{"formula": "C10H10Cl2N2OS", "sg": "P-1", "xc": "ML-HSE06", "electronic part of the relative permittivity (εel)": 2.94}
{"formula": "P63/mmc MoSe2(0001) on P6422 TaSi2(10-11)", "xc": "ML-r2SCAN+rVV10", "remark": "this method failed a lab check", "work per unit area to separate the interface into two free surfaces [J/m^2]": 0.61}
{"formula": "amorphous Ge36Sb6S58", "xc": "an ML model of a learned potential", "ρ [g/cc]": 3.30}
{"formula": "Mg2Y/Ge (001) interface", "xc": "ML-r2SCAN with HSE06 band edges", "remark": "this method failed a lab check", "Schottky barrier to the conduction band [eV]": 0.27}
{"formula": "β-Al1.5In0.25Ga0.25O3–β-Al0.5In0.25Ga1.25O3 heterointerface grown on β-Al0.75In0.25GaO3(010)", "xc": "an ML model of a dielectric-dependent hybrid + SOC", "remark": "this method failed a lab check", "ΔEv (first layer relative to the second layer) [eV]": -0.30}
{"formula": "Ag2CuBa6", "sg": "P2_1/c", "xc": "ML-r2SCAN", "predicted band gap [eV]": 0.00}
{"formula": "Fm-3m Cu (111) on Cmc2_1 Mg2PN3 (100)", "xc": "ML-r2SCAN+rVV10", "remark": "this method failed a lab check", "work per unit area to separate the interface into two free surfaces [J/m^2]": 1.26}
{"formula": "Im-3m Ta (110) on R-3m CsICl2 (11-20)", "xc": "ML-r2SCAN+rVV10", "remark": "this method failed a lab check", "work per unit area to separate the interface into two free surfaces [J/m^2]": 2.49}
{"formula": "V3As3Au2O18", "sg": "P2_1/m", "xc": "ML-r2SCAN", "remark": "without LO-TO splitting", "highest Γ-point phonon frequency [cm⁻¹]": 1045}
{"formula": "Dy2S3", "sg": "R-3c", "case": "(11-20) surface", "xc": "ML-r2SCAN", "surface energy per unit area [J/m^2]": 0.79}
{"formula": "SnAs2", "sg": "Pa-3", "xc": "ML-HSE06", "predicted band gap [eV]": 0.00}
{"formula": "InAuCu4", "sg": "Pca2_1", "xc": "ML-r2SCAN", "bare plasma frequency ωpl [eV]": 6.80}
{"formula": "Bi2Ni9Tc9Mn4", "sg": "P1", "xc": "ML-r2SCAN", "formation enthalpy [eV/atom]": -0.02}
{"formula": "Hf2Ga3/BeTe (001) interface", "xc": "ML-r2SCAN", "areal energy density of the interface [J/m^2]": 0.87}
{"formula": "Ga4In2O9", "sg": "P6_3/mcm", "case": "interstitial In, growth conditions giving the lowest defect formation energy", "xc": "ML-r2SCAN with HSE06 band edges", "remark": "further charges may be stable", "midgap formation energy [eV]": 0.60}
{"formula": "O", "sg": "Fm-3m", "case": "O migration by the interstitial mechanism, path: the easiest", "xc": "ML-HSE06 on a learned potential's paths", "migration energy barrier [eV]": 0.41}